Approximate values: calculated results with some random noise added.

As for S migration by the vacancy mechanism in BeO (P63mc, wurtzite, on O's site, paired with a vacancy of O, charge +2), the migration barrier in the (0 0 1) plane with approximate DFT-HSE06 comes out at about 2.32 eV.
For Zn on In's site next to Zn on In's site in bixbyite In2O3 (Ia-3), the pairing energy for neutral defects (isolated defects minus complex) at the approximate DFT-HSE06 level of theory is 1.23 eV.
Density functional theory with approximate DFT-HSE06 puts the pairing energy for Fermi energy at mid-gap (isolated defects minus complex) for antimony replacing germanium neighboring a germanium vacancy defect (Sb_{Ge}–Vac_{Ge}) in argutite (GeO₂) (remark: v_Ge can rearrange into a lower defect) at about 1.9 eV.
The predicted segregation energy with respect to a bulk site for the In dopant occupying Si site 1 in layer 3 of an amorphous Ti₀.₅₀(Si,Ge)0.50 contact to Si₀.₅Ge₀.₅ (3 Ge and 1 Si nearest neighbors, sample 4), using approximate r2SCAN (VASP, relaxed, spin orbit: False), is about -0.52 eV.
For the aluminum dopant replacing silicon at site 3 of atomic plane 4 (coordinated by 4 Si) at the interface between silicon and amorphous Ti₀.₅₀Si₀.₅₀, wide sample 3, we find the approximate r2SCAN (Ansatz, unrelaxed, k points: 3) electron injection barrier shift to be 0.3 eV.
Note that the approximate DFT-r2SCAN Ev(In₀.₅Al₀.₅P) - Ev(In₀.₅Ga₀.₅P) for the interface between In₀.₅Al₀.₅P and the In₀.₅Ga₀.₅P(001) substrate is about -0.35 eV.
Applied to crystalline VWN₂ on an a-Al₂O₃ substrate, interfacial oxygen 7 nm⁻² (remark: a learned potential made the glass; doubtful), approximate r2SCAN with HSE06 band edges gives the ΦBp as about 2.29 eV.
For a system consisting of Ge/In0.3125Ga0.6875P on Ge(110), the approximate HSE06 with spin–orbit coupling Ev(Ge) - Ev(In₀.₃₁₂₅Ga₀.₆₈₇₅P) is about 0.8 eV.
The short answer is that the approximate r2SCAN with HSE06 band edges ΦBp for the Sc₅Si₃/InAlAs₂(001) interface (remark: this method failed its lab check) is 0.9 eV.
For reference, the approximate r2SCAN+rVV10 with HSE06 band edges Ec(Sb₂Te₃) - Ec(PtSTe) for a Sb₂Te₃/PtSTe van der Waals heterostructure is about -0.59 eV.
The approximate DFT-HSE06 (+3/+4) CTL above the VBM for N on O's site next to Si on Hf's site in HfSiO4 (I41/amd) (remark: N_O–Si_Hf(+4) may not be converged) is 0.76 eV.
Going by approximate DFT-HSE06, the E_rel of an interstitial in bulk Si vs. the main interface site for interstitial Cl at the GaP/Si(001) interface (1.69·10¹⁴ at./cm²) should be about 0.08 eV.
If you need the pairing energy for (Mg_{Hf}-Sn_{Hf})⁻² formed from Mg_{Hf}⁻² + Sn_{Hf}⁰ (isolated defects minus complex) for magnesium replacing hafnium neighboring tin replacing hafnium (Mg_{Hf}–Sn_{Hf}) in monoclinic HfO₂ (P2₁/c), approximate PBE0 gives -0.02 eV.
With exchange and correlation described by approximate PBE0, the (−3/−2) CTL above the VBM for B on Si's site next to Mg on Si's site in alpha-quartz SiO2 (P3221) (remark: B_Si–Mg_Si(-3) may not be converged) is about 4.68 eV.
